Surrogate-model predictions

- β-Si3N4 (P63/m), Fe on Si's site next to Re on Si's site: ML-estimated HSE E_bind (positive means attraction) for (Fe(Si)–Re(Si)) (q = -1) formed from Fe(Si) (q = -1) + Re(Si) (q = 0) 0.8 eV
- GaAs, P-on-Ga substitution next to a Zn-on-Ga substitution (PGa–ZnGa): surrogate HSE (remark: shallow levels aren't counted) trap level Et − Ev (0/1+) 1.12 eV
- wurtzite BeO, F-on-O substitution next to a Ta-on-Be substitution (FO–TaBe): ML-predicted HSE (remark: shallow levels aren't counted) trap level Et − Ev (0/1+) 6.15 eV
- zinc-blende CdTe (F-43m), O on Te's site next to Sn on Cd's site: ML-estimated HSE E_bind (positive means attraction) for (O(Te)–Sn(Cd)) (q = 0) formed from O(Te) (q = 0) + Sn(Cd) (q = 0) 0.54 eV
- m-ZrO2, O vacancy next to an interstitial Fe atom (V(O)–Fe(i)): estimated HSE (remark: shallow levels aren't counted) trap level Et − Ev (3+/4+) 1.94 eV
- MgO (Fm-3m), Sc on Mg's site next to Sr on Mg's site: ML-estimated HSE E_bind (positive means attraction) for (Sc(Mg)–Sr(Mg)) (q = 0) formed from Sc(Mg) (q = 0) + Sr(Mg) (q = 0) 0.08 eV
- alpha-quartz GeO2 (P3121, #152), S-on-O substitution next to an interstitial Cl atom (S(O)–Cl(i)): ML-HSE E_bind (positive means attraction) for neutral pair from neutral constituents 0.56 eV
- Si (Fd-3m), Ta migration by the vacancy mechanism, diamond-cubic, on Si's site, paired with a vacancy of Si, charge 0: ML-r²SCAN migration barrier 2.12 eV
- 4H-SiC (P63mc, #186), Be-on-Si substitution next to a Zn-on-C substitution (BeSi–ZnC): estimated HSE (remark: shallow levels aren't counted) trap depth Ec − Et (2−/1−) 1.19 eV
- ZnO, Hf-on-Zn substitution next to a Si-on-Zn substitution (HfZn–SiZn): ML-predicted HSE (remark: shallow levels aren't counted) trap level Et − Ev (3+/4+) 2.14 eV
- Ge, Fe substitutional next to an In substitutional (FeGe–InGe): ML-estimated HSE E_bind (positive means attraction) for p-type limit, EF = Ev 0.2 eV
- AlN, Ni-on-Al substitution next to a Re-on-Al substitution (NiAl–ReAl): surrogate HSE E_bind (positive means attraction) for EF = Ev + Eg/2 0.74 eV